{"compound": "BaRh2SiO6", "space_group": "P43", "method": "ML-r2SCAN", "strongest infrared line's intensity [km/mol]": 1644}
{"compound": "Ag2LaCoV2O8", "space_group": "P-3", "method": "ML-r²SCAN+U and HSE06", "strongest infrared line's intensity [km/mol]": 4813}
{"compound": "TlH2AsO3", "space_group": "Pna21", "method": "ML-r2SCAN", "strongest infrared line's intensity [km/mol]": 1459}
{"compound": "samarium yttrium iron oxide Sm3YFe4O12", "space_group": "Pm", "method": "ML-r²SCAN+U and HSE06", "strongest infrared line's intensity [km/mol]": 2524}
{"compound": "YSCl", "space_group": "P4/nmm", "method": "ML-r²SCAN+rVV10 and r²SCAN", "strongest infrared line's intensity [km/mol]": 670}
{"compound": "KHfOAs", "space_group": "Pca21", "method": "ML-r2SCAN", "strongest infrared line's intensity [km/mol]": 836}
{"compound": "Zn4Se3Te", "space_group": "P-43m", "method": "ML-r2SCAN", "strongest infrared line's intensity [km/mol]": 835}
{"compound": "lanthanum beryllium titanium oxide La2BeTi3O10", "space_group": "I-4m2", "method": "ML-r2SCAN", "strongest infrared line's intensity [km/mol]": 5176}